Estimates, from a fitted model

# ML-estimated energy gap [eV]; ML-estimated formation enthalpy per atom [eV/atom]; ML-estimated Young's modulus [GPa]; ML-estimated highest optical phonon frequency [THz]; ML-estimated melting point [K]
CsCa2Nb0.08Ta2.92O10, 3.84 -3.1 154 27.7 1925
BiMg4As3Se7, 1.29 -0.78 55 8.86 1080
Ga0.51SbPb0.49, 0.15 -0.11 54 5.29 673
C2/m BaCa5O6, 5.81 -3.2 163 13.4 2559
Bi2Sr2S3O2, 1.75 -1.7 61 17.1 1323
hexagonal LaCd3P2.7As0.3 (No. 194), 0.73 -0.64 81 8.85 1308
Ag2Sr5As6O24, 2.57 -2.0 75 27.6 1314
Rb2SnBr5.43Cl0.57, 2.79 -1.5 16.3 7.30 788